Estimates for ideal, clean interfaces

{"compound": "trigonal Co2AlSi2(01-11) covered by D03 Fe3Si(111)", "method": "ML-estimated r²SCAN+rVV10", "work of interfacial separation [J m⁻²]": 3.9}
{"compound": "I41md NbAs(103) on P63/mmc NiSb(10-10)", "method": "ML-estimated r²SCAN+rVV10", "work of interfacial separation [J m⁻²]": 1.25}
{"compound": "orthorhombic Ag2BaSnSe4(001) covered by tetragonal Co2B(211)", "method": "ML-estimated r²SCAN+rVV10", "remark": "this method failed a lab check: work of separation", "work of interfacial separation [J m⁻²]": 1.63}
{"compound": "orthorhombic CsS(101) covered by cubic YB12(110)", "method": "ML-estimated r²SCAN+rVV10", "remark": "this method failed a lab check: work of separation", "work of interfacial separation [J m⁻²]": 0.88}
{"compound": "cubic HfPdSn(100) covered by cubic TaN(100)", "method": "ML-estimated r²SCAN+rVV10", "remark": "this method failed a lab check: work of separation", "work of interfacial separation [J m⁻²]": 2.05}
{"compound": "matlockite-type CaHBr(001) covered by hexagonal TaB2(10-12)", "method": "ML-estimated r²SCAN+rVV10", "remark": "this method failed a lab check: work of separation", "work of interfacial separation [J m⁻²]": 0.49}
{"compound": "tetragonal CoPt(100) covered by Cu3Au-type NbIr3(100)", "method": "ML-estimated r²SCAN+rVV10", "work of interfacial separation [J m⁻²]": 5.48}
{"compound": "body-centered cubic Nb(100) covered by TaN(11-20) [P-62m]", "method": "ML-estimated r²SCAN+rVV10", "work of interfacial separation [J m⁻²]": 3.91}
{"compound": "chalcopyrite CaGeN2(110) covered by monoclinic YTaO4(010)", "method": "ML-estimated r²SCAN+rVV10", "work of interfacial separation [J m⁻²]": 1.47}
{"compound": "Pmmn CrSBr(001) on Pm-3m BaSnO3(110)", "method": "ML-estimated r²SCAN+rVV10", "work of interfacial separation [J m⁻²]": 0.29}
{"compound": "rhombohedral MgTiO3(0001) covered by hexagonal LaGa2(0001)", "method": "ML-estimated r²SCAN+rVV10", "remark": "this method failed a lab check: work of separation", "work of interfacial separation [J m⁻²]": 2.02}
{"compound": "cubic ThO2(111) covered by orthorhombic YCuS2(001)", "method": "ML-estimated r²SCAN+rVV10", "work of interfacial separation [J m⁻²]": 0.64}
{"compound": "tetragonal PdS(101) covered by SnSe(100) [Pnma]", "method": "ML-estimated r²SCAN+rVV10", "work of interfacial separation [J m⁻²]": 0.64}
{"compound": "cubic ThN(100) covered by orthorhombic V2C(110)", "method": "ML-estimated r²SCAN+rVV10", "work of interfacial separation [J m⁻²]": 3.17}
{"compound": "In(101)/C(110) (diamond structure) stack", "method": "ML-estimated r²SCAN+rVV10", "remark": "this method failed its lab check", "work of separation (WoS) [J m⁻²]": 2.24}
{"compound": "orthorhombic PdGe(101) covered by orthorhombic PdSi(101)", "method": "ML-estimated r²SCAN+rVV10", "work of interfacial separation [J m⁻²]": 3.07}